Machine-learning estimates, not calculations

Q: What does ML-HSE06 give for the complex formed by an iron substitutional on hafnium and a nitrogen substitutional on oxygen in o-HfO2 (Pca21) (remark: shallow levels aren't counted)?
A: The transition level above valence band (+4/+3) is 0.94 eV.